Estimates, from a fitted model

Columns: ML-estimated lattice part of the thermal conductivity [W/(m K)]; ML-estimated formation energy [eV/atom]
BaLiAs: 2.27, -1.1
YbMg2As2: 3.98, -1.1
RhOsSnCo: 7.1, -0.10
IrP0.97Ge0.03: 7.8, -0.57
TaS₂Te: 5.3, -0.8
GaP₀.₆Sb₀.₄: 16.9, -0.38
RuGe₀.₁₁P₂Te₀.₈₉: 5.8, -0.41
AuPbYb: 2.93, -0.68
OSTi: 4.44, -2.3
Cd₂YbAs₅: 1.68, -0.42
CrNa₃S₃: 1.73, -1.2
PbSe0.81S0.19: 1.44, -0.49
CrGeSe₃ [R-3]: 3.60, -0.54
Rh₄La₄S: 2.01, -1.0
Ag₂SiHgTe₄: 0.333, -0.14
GeSbTe₃ [R-3]: 0.77, -0.13
AlBa₃Sb₃: 0.86, -1.0
EuCd2Sn2: 1.42, -0.41
DyAsSe: 4.05, -1.6
AgCdNa₃SbAs: 0.63, -0.40
Pd0.882Ni0.098Mn0.96P: 2.66, -0.55
Cu₀.₀₀₉₅Ag₀.₀₀₀₅Bi₂TeSe₂: 0.81, -0.26
GeBi₃CrTe₇: 0.59, -0.22
ISePd: 2.29, -0.29